Values estimated by a neural network.

crystal, theory, remark, static relative permittivity εr
melt-quenched amorphous 58.6HfO2·26.4SiO2·7.5In2O3·7.5Y2O3, ML-DFT (r2SCAN), a learned potential made the glass, 14
amorphous Zr52Ta48, ML-DFT (r2SCAN), a learned potential made the glass, 18
melt-quenched amorphous 69.7HfO2·14.3Na2O·16SiO2, ML-DFT (r2SCAN), a learned potential made the glass, 13
melt-quenched amorphous Sn11Sb11Te78, ML-DFT (r2SCAN), a learned potential made the glass, 42